ML estimates for real and hypothetical materials (not calculations):

ML-DFT (r2SCAN) gives Na6Mg8Zn17Au6 (C2) a R(450 nm) of 71.4 %.
ML-DFT (r2SCAN) gives tetragonal LaCuBC (P4/nmm) a R(450 nm) of 38.9 %.
ML-DFT (r2SCAN) gives tetragonal TiGa<sub>2</sub>Sn<sub>2</sub> (P4/nmm) a R(450 nm) of 64.5 %.
ML-DFT (r2SCAN) gives monoclinic Ti<sub>3</sub>Nb<sub>3</sub>TlSi (P2<sub>1</sub>/c) a R(450 nm) of 53.5 %.
ML-DFT (r2SCAN) predicts that cubic Pt<sub>4</sub>Ir<sub>7</sub>Ga<sub>6</sub> (Im-3m) has a R(450 nm) of 54.4 %.
ML-DFT (r2SCAN) gives rhombohedral Sc<sub>3</sub>Pt<sub>2</sub> (R-3) a R(450 nm) of 39.4 %.
ML-DFT (r2SCAN) predicts that hexagonal CaScPd<sub>4</sub>Ga<sub>2</sub> (P-6m2) has a R(450 nm) of 42.8 %.
ML-r2SCAN+rVV10 predicts that ZnAuBi4 (P21/c) has a R(450 nm) of 68.7 %.
ML-DFT (r2SCAN) predicts that rhombohedral Sc<sub>8</sub>AgIrPt<sub>5</sub> (R3) has a R(450 nm) of 30.6 %.
ML-DFT (r2SCAN) predicts that monoclinic Ti<sub>3</sub>W<sub>2</sub>B<sub>4</sub> (C2/m) has a R(450 nm) of 48.6 %.
ML-DFT (r2SCAN) gives Sr2Pd4GaHf3 (Immm) a R(450 nm) of 43.5 %.
ML-DFT (r2SCAN) gives hexagonal Ca<sub>17</sub>Ga<sub>9</sub>Ge<sub>8</sub>Rh<sub>2</sub>Au<sub>3</sub> (P-62m) a R(450 nm) of 48.2 %.
ML-DFT (r2SCAN) gives NbFe2Co3 (C2/m) a R(450 nm) of 56.5 %.
ML-DFT (r2SCAN) predicts that orthorhombic Pd<sub>2</sub>HfSi (Cmcm) has a R(450 nm) of 48.7 %.
ML-DFT (r2SCAN) gives cubic CaCuPdAs (P-43m) a R(450 nm) of 43.0 %.
ML-DFT (r2SCAN) gives tetragonal PuRh<sub>6</sub> (P4/nbm) a R(450 nm) of 64.9 %.
ML-DFT (r2SCAN) gives MgHf2Pd2 (Cmcm) a R(450 nm) of 43.3 %.
ML-DFT (r2SCAN) gives YMgW4 (C2/m) a R(450 nm) of 53.0 %.
ML-DFT (r2SCAN) gives trigonal CePtTe (P3m1) a R(450 nm) of 40.2 %.
ML-DFT (r2SCAN) predicts that cubic ScMoZnGa (F-43m) has a R(450 nm) of 50.1 %.
ML-DFT (r2SCAN) gives Sc3PdAu2 (P-3m1) a R(450 nm) of 23.1 %.
ML-r2SCAN+rVV10 gives monoclinic Ca<sub>2</sub>La<sub>4</sub>Y<sub>3</sub>In<sub>3</sub>Te<sub>12</sub> (P2/m) a R(450 nm) of 33.4 %.
ML-DFT (r2SCAN) predicts that tetragonal Ba<sub>2</sub>AuCa<sub>4</sub>Ge<sub>3</sub> (P-4m2) has a R(450 nm) of 44.6 %.
ML-DFT (r2SCAN) predicts that Sr3LaMg7GaSb5 (Cm) has a R(450 nm) of 44.8 %.